Er4Sn3IrPdAu3 (space group P63mc), (11-20) surface
functional: ML-DFT-r2SCAN
WF: 3.88 eV

tetragonal MgHf2 (102) surface (space group I4/mcm, tetragonal)
functional: ML-DFT-r2SCAN
WF: 3.76 eV

Zr5Ag3C (space group P63/mcm), (11-22) surface
functional: ML-r2SCAN+rVV10
WF: 3.79 eV

Y5Bi4Ge10 (space group P4/mbm), (310) surface
functional: ML-DFT-r2SCAN
WF: 4.02 eV